compound	theory	remark	electron injection barrier [eV]
amorphous Si0.8Nb0.2O2.1 on GaN	ML-r2SCAN with hybrid band edges	a learned potential made the glass; this method failed a lab check	2.30